Estimates from a network trained on simulations for possibly hypothetical materials.

Calculations on Hf-Se-Si glass (45 at.% Se and 9 at.% Si, balance Hf) with ML-r2SCAN+rVV10 (remark: a learned potential made the glass) yield a formation energy of -1.09 eV/atom.
Calculations on amorphous B64Si30Ge6 oxide with ML-r2SCAN+rVV10 (remark: a learned potential made the glass) yield a formation energy of -2.62 eV/atom.
With ML-DFT-r2SCAN, we obtain for amorphous Fe83P13Ga4 (remark: a learned potential made the glass) a formation energy of -0.05 eV/atom.
With ML-r2SCAN+rVV10, we obtain for zinc tin tungsten indium oxide glass (Zn$_{0.71}$Sn$_{0.12}$W$_{0.12}$In$_{0.05}$O$_{1.385}$) (remark: a learned potential made the glass) a formation energy of -1.74 eV/atom.
With ML-r2SCAN+rVV10, we obtain for (Ti$_{0.78}$Si$_{0.22}$)O$_2$ glass (remark: a learned potential made the glass) a formation energy of -3.20 eV/atom.
Calculations on non-crystalline Ni-Hf-Ca (25 at.% Hf and 4 at.% Ca, balance Ni) with ML-DFT-r2SCAN (remark: a learned potential made the glass) yield a formation energy of -0.29 eV/atom.
Calculations on Se-Te-Ge-As glass (35 at.% Te, 18 at.% Ge and 7 at.% As, balance Se) with ML-r2SCAN+rVV10 (remark: a learned potential made the glass) yield a formation energy of -0.05 eV/atom.
Calculations on amorphous Si65Te22S13 with ML-r2SCAN+rVV10 (remark: a learned potential made the glass) yield a formation energy of 0.00 eV/atom.
With ML-r2SCAN+rVV10, we obtain for Nb-Si glass (41 at.% Si, balance Nb, 2.719 g/cc) (remark: a learned potential made the glass) a formation energy of -0.19 eV/atom.
Calculations on non-crystalline Hf-Cu (18 at.% Cu, balance Hf) with ML-DFT-r2SCAN (remark: a learned potential made the glass) yield a formation energy of 0.07 eV/atom.
With ML-r2SCAN+rVV10, we obtain for bismuth magnesium lanthanum oxide glass (Bi$_{0.43}$Mg$_{0.34}$La$_{0.23}$O$_{1.33}$) (remark: a learned potential made the glass) a formation energy of -2.31 eV/atom.
With ML-r2SCAN+rVV10, we obtain for tin hafnium tungsten oxide glass (Sn$_{0.64}$Hf$_{0.26}$W$_{0.1}$O$_{2.1}$) (remark: a learned potential made the glass) a formation energy of -2.28 eV/atom.
With ML-r2SCAN+rVV10, we obtain for amorphous Zr64C14Al12Nb10 oxide (remark: a learned potential made the glass) a formation energy of -3.33 eV/atom.
With ML-r2SCAN+rVV10, we obtain for Ge-Te-Ga-Se glass (24 at.% Te, 16 at.% Ga and 16 at.% Se, balance Ge) (remark: a learned potential made the glass) a formation energy of -0.09 eV/atom.
With ML-r2SCAN+rVV10, we obtain for amorphous Ta84H16 at 1.953 g/cm³ (remark: a learned potential made the glass) a formation energy of 0.15 eV/atom.
Calculations on Si$_{18.2}$Al$_{10.9}$Y$_{9.7}$O$_{49}$N$_{12.2}$ glass with ML-r2SCAN+rVV10 (remark: a learned potential made the glass) yield a formation energy of -2.86 eV/atom.
With ML-r2SCAN+rVV10, we obtain for boron silicon aluminum titanium oxide glass (B$_{0.29}$Si$_{0.28}$Al$_{0.28}$Ti$_{0.15}$O$_{1.715}$) (remark: a learned potential made the glass) a formation energy of -2.94 eV/atom.
Calculations on zirconium lanthanum silicon phosphorus oxide glass (Zr$_{0.39}$La$_{0.22}$Si$_{0.2}$P$_{0.19}$O$_{1.985}$) with ML-r2SCAN+rVV10 (remark: a learned potential made the glass) yield a formation energy of -3.35 eV/atom.
Calculations on Te-Si-As-S glass (13 at.% Si, 7 at.% As and 4 at.% S, balance Te) with ML-r2SCAN+rVV10 (remark: a learned potential made the glass) yield a formation energy of 0.04 eV/atom.
Calculations on Ge-Si-Te-S glass (17 at.% Si, 17 at.% Te and 16 at.% S, balance Ge) with ML-r2SCAN+rVV10 (remark: a learned potential made the glass) yield a formation energy of 0.01 eV/atom.
With ML-r2SCAN+rVV10, we obtain for Se-Sc-Te glass (19 at.% Sc and 10 at.% Te, balance Se) (remark: a learned potential made the glass) a formation energy of -0.52 eV/atom.
With ML-r2SCAN+rVV10, we obtain for Te-Zr-Al-O glass (cation ratio Te:Zr:Al = 78:12:10) (remark: a learned potential made the glass) a formation energy of -1.56 eV/atom.
With ML-r2SCAN+rVV10, we obtain for amorphous Si46B45Ba9 oxide (remark: a learned potential made the glass) a formation energy of -2.83 eV/atom.
With ML-r2SCAN+rVV10, we obtain for amorphous Zn57Si20Zr15Ni8 oxide (remark: a learned potential made the glass) a formation energy of -2.33 eV/atom.